What's the ML-estimated average atomic volume of U2MnS6? It's 20.4 Å³/atom.